At the ML-r²SCAN+rVV10 level, Sr6H6LaNO8S [P-1] shows a longitudinal sound speed of 4.77 km/s.
At the ML-r2SCAN level, Co5Pt4 [Cmcm, orthorhombic] shows a spin polarisation of current of 63 %.
At the ML-HSE06 level, Ca2NiV2O9 [P-1, triclinic] shows a predicted least direct gap of 2.58 eV.
At the ML-r2SCAN level, PdCoS4 [P21/c, monoclinic] shows a cohesive energy of 3.83 eV/atom.